Neither calculated nor measured, every value below is a machine-learned model's estimate of what the named method would find. Some random noise has been added.

Modelling the Fe_i defect in the interfacial region of Re2P/Si(001) (remark: an idealized interface) with ML-r2SCAN, one finds that the interface segregation energy (lowest-energy interface site minus semiconductor bulk site) is -2.3 eV.
According to ML-r2SCAN, the segregation energy for the Ga-on-Si substitution located at the Si(001)/CaBi2 (relaxed from COD 7226121) boundary (remark: an idealized interface) equals -1.0 eV.
The ML-r2SCAN functional places the segregation energy (negative when the best interface site is more stable than a site inside the semiconductor) for one F atom in an interstitial position located at the Si(111)/NbGe2 boundary (remark: an idealized interface) at about -2.0 eV.
Turning to a single Pt interstitial at the buried interface of amorphous Si0.6Ca0.4O1.16N0.29-covered SiGe(001) (remark: an idealized interface; a learned potential made the glass), the ML-r2SCAN energy of segregation (dopant at the optimal interface site minus dopant in the semiconductor) amounts to -0.6 eV.
We consider an interstitial F atom at the Si(111) face beneath a layer of Nb3In (remark: an idealized interface), for which the ML-r2SCAN segregation energy (energy change on moving the dopant from inside the semiconductor to its most stable interface site) is -1.0 eV.
With ML-r2SCAN, the interface segregation energy for Sb occupying one Si site at the junction of PtZn and SiGe(110) (remark: an idealized interface) is -0.8 eV.
Note on interstitial F sitting between the Re (hcp) film and the Si(111) surface (remark: an idealized interface): segregation energy (energy change on moving the dopant from inside the semiconductor to its most stable interface site) with ML-r2SCAN is -1.3 eV.
The value we adopt for the ML-r2SCAN bulk-to-interface segregation energy of interstitial Pd at the junction of WC (WC type) and Si(001) (remark: an idealized interface) is about -1.3 eV.
Note that the ML-r2SCAN bulk-to-interface transfer energy (dopant energy at the best interface site minus that in the semiconductor) for an interface between YGa2 and Si(111) containing an extra Pt atom between lattice sites (remark: an idealized interface) is -2.0 eV.
System: an interstitial Ta atom at the Si(001) face beneath a layer of HfRu (remark: an idealized interface); functional: ML-r2SCAN; interfacial dopant segregation energy: about -2.1 eV.
Applied to Ni at an interstitial site at the TaCr2/Si(111) interface (remark: an idealized interface), ML-r2SCAN gives the segregation energy (energy change on moving the dopant from inside the semiconductor to its most stable interface site) as about -1.35 eV.
For the B_i defect at the plane of contact between VPt2 (relaxed from COD 1538092) and Si(110) (remark: an idealized interface), we find the ML-r2SCAN solute segregation energy (energy with the dopant at its preferred interface site less that with it in the semiconductor) to be -2.3 eV.
The short answer is that the ML-r2SCAN interface segregation energy (referenced to the dopant inside the semiconductor, negative if the best interface site attracts it) for the Pt2Ge/Ge(001) interface with substitutional P on the Ge site (remark: an idealized interface) is -1.6 eV.
